Surrogate-model predictions

{"compound": "Fm-3m La(110) deposited on P6/mmm ZrB2(10-11)", "method": "ML-predicted r2SCAN+rVV10", "ideal work of separation [J m⁻²]": 2.8}
{"compound": "Cmcm BaPd(111) deposited on Cmcm ScGe(001)", "method": "ML-predicted r2SCAN+rVV10", "ideal work of separation [J m⁻²]": 1.6}